Neural-network predictions for real and hypothetical materials (not calculations).

compound; symmetry; case; method; result
Ba2EuSO6; P3m1; -; ML-r2SCAN meta-GGA; crystal binding energy relative to isolated atoms 5.32 eV/atom
Li8SnO6; R-3; 300 K; ML-r2SCAN meta-GGA; lattice thermal conductivity κ_L 5.0 W/m·K
In2(AsF4)F; Cm; -; ML-r²SCAN+rVV10 shifted to the HSE06 gap; refractive index at a wavelength of 589 nm 2.18
MgPd4Al5; P4/mmm; -; ML-r2SCAN meta-GGA; ε_2^inter(2 eV) 12.8
AgTe2In4; P-1; -; ML-r²SCAN+rVV10; ε_2^inter(1.5 eV) 27.4
KOsBeH7; Cmm2; -; ML-r2SCAN meta-GGA; max. phononic bandgap width 773 1/cm
Na3MgAg4AsBr12; P-1; -; ML-r2SCAN meta-GGA; r2SCAN E_g w/o SOC 2.06 eV
GdB8H8SN6; P21; -; ML-r²SCAN+rVV10; band-gap shift per unit pressure 8 meV/GPa